Estimated by a model fitted to DFT

1. P4/nmm PbClF(001) on P3121 Te(10-10): surrogate r2SCAN+rVV10 work of separation 0.2 J/m²
2. Cs<sub>2</sub>S(100)/CaO<sub>2</sub>(001) junction: surrogate r2SCAN+rVV10 work of separation 0.4 J/m²
3. MgI<sub>2</sub>(0001)/BiF<sub>3</sub>(101) junction: surrogate r2SCAN+rVV10 work of separation 0.2 J/m²
4. film of La(001) on Mg-terminated MgB<sub>2</sub>(0001) (aluminium diboride structure): surrogate r2SCAN+rVV10 (remark: this method has passed no lab check, and failed one on pairs that react) work of separation 1.6 J/m²
5. film of NiAl(110) on MoN(10−11) (δ-MoN structure): surrogate r2SCAN+rVV10 (remark: this method has passed no lab check, and failed one on pairs that react) work of separation 3.6 J/m²
6. Gd<sub>2</sub>BiO<sub>2</sub>(001)/AgScSe<sub>2</sub>(10-14) junction: surrogate r2SCAN+rVV10 (remark: this method failed a lab check: work of separation) work of separation 2.1 J/m²
7. YPtSb(110)/IrSb<sub>3</sub>(110) junction: surrogate r2SCAN+rVV10 work of separation 1.9 J/m²
8. ZrNi<sub>3</sub>(10-10)/Ga<sub>2</sub>S<sub>3</sub>(010) junction: surrogate r2SCAN+rVV10 (remark: this method failed a lab check: work of separation) work of separation 2 J/m²